# Neural-network predictions for known or invented materials (not calculations)

Ge3S2BrO2 [P2_1]
functional: ML-r²SCAN with spin–orbit coupling
valence-band spin-splitting coefficient α: 0.105 eV Å